Estimates from a network trained on simulations for known or invented materials (not simulated directly).

Compound, Space group, Functional, Result
BaYGa, P4/nmm, ML-r2SCAN, ωp 0.84 eV
Nb15Al3In10Re2Pd5Pt10, Pm, ML-r2SCAN, ωp 1.92 eV
Sm3Mg2Al, P-3m1, ML-r2SCAN, ωp 2.73 eV
SrMgNiGa, R3m, ML-r2SCAN, ωp 4.60 eV
Sc2In2O3, Imm2, "ML-r²SCAN, from the Fermi surface", mean plasma frequency 4.25 eV
Sc2Mg3Re2, Cmmm, ML-r2SCAN, ωp 3.87 eV
ScCuAu2, Pmmn, ML-r2SCAN, ωp 5.07 eV
ScCoGa, P63mc, ML-r2SCAN, ωp 2.35 eV
TiHf3C2Se2, P3m1, ML-r2SCAN, ωp 2.97 eV
Ag4ZnAl7, P-3m1, ML-r2SCAN, ωp 6.76 eV
BaIn2Ge2, Pnma, ML-r2SCAN, ωp 1.16 eV
Mg4CrPd15, P4/mmm, ML-r2SCAN, ωp 3.59 eV
MgNi4Si, Cmmm, ML-r2SCAN, ωp 4.61 eV
Pr3GaHg6Te5, P1, ML-r²SCAN+rVV10, ωp 1.59 eV
BaSeCa2Au4, R-3m, ML-r2SCAN, ωp 3.21 eV
BaScAg2In2, P-3m1, ML-r2SCAN, ωp 3.32 eV
CsHf2Zr4P4Te4, P2/m, "ML-r²SCAN, from the Fermi surface", mean plasma frequency 2.97 eV
Sr2YIn4Sn12, Fd-3m, ML-r2SCAN, ωp 2.97 eV
Sr4ZrCoAg3Rh, Pmm2, ML-r2SCAN, ωp 2.28 eV
Ba3CrSe5, P6_3/mcm, ML-r2SCAN, ωp 2.56 eV
Mg6Zn2Cu3Pd, Fd-3m, ML-r2SCAN, ωp 5.23 eV
Y6Ir2Bi, Immm, ML-r2SCAN, ωp 1.57 eV
N2Al9, P2_1/c, ML-r2SCAN, ωp 4.75 eV
Sc4Bi3SbPt4, P4mm, ML-r²SCAN+rVV10, ωp 2.79 eV